# A fitted model's guesses for known or invented materials

When Be2MgO6Rh in P2_1/c, No. 14 is calculated with ML-r2SCAN+U, the minimum lattice thermal conductivity is 2.10 W m-1 K-1.